Estimates for ideal, clean interfaces

## P-6m2 WN(0001) on P63/m Si3N4(10-10)
estimated r2SCAN+rVV10 results
remark: this method failed a lab check: work of separation
work of separation: 3.91 J/m²

## P4/mcc NbTe4(110) on P63/mmc Ru(10-10)
estimated r2SCAN+rVV10 results
work of separation: 2.45 J/m²